Surrogate-model predictions for known or invented materials (not first-principles results)

* Ca$_{3}$CdTe$_{4}$ (space group P-43m): ML-HSEsol, of the electrons alone, at long wavelengths birefringence Δn 0.00
* Hf$_{3}$O$_{4}$H$_{4}$ (space group C2/m): ML-HSE06 birefringence Δn 0.10
* KCa(NH)(NH$_{2}$) (space group Pnma): ML-HSE06 birefringence Δn 0.05
* Ba$_{3}$Bi$_{4}$O$_{9}$ (space group R3): ML-HSE06, of the electrons alone, at long wavelengths birefringence Δn 0.05
* Cs$_{12}$Ca$_{9}$Si$_{6}$H$_{38}$ (space group I2$_{1}$2$_{1}$2$_{1}$): ML-HSE06 birefringence Δn 0.02
* PdAu$_{2}$F$_{8}$ (space group P2$_{1}$/c): ML-r2SCAN and HSE06 birefringence Δn 0.24
* S3Sn7O20 (space group Cmmm): ML-r2SCANh, of the electrons alone, at long wavelengths birefringence Δn 0.08
* Ho8Bi16Cl7O32F (space group P21): ML-HSE06 birefringence Δn 0.06
* RbLiGeTe3 (space group Pna21): ML-r2SCAN birefringence Δn 0.28
* triclinic Ga$_5$Zn$_4$KS$_{12}$ (space group P1): ML-r2SCAN, of the electrons alone, at long wavelengths birefringence Δn 0.04
* LiTa(PO4)2 (space group C2/m): ML-r2SCAN birefringence Δn 0.10
* Mg2HgBe2Se5 (space group C2/c): ML-HSE06 birefringence Δn 0.12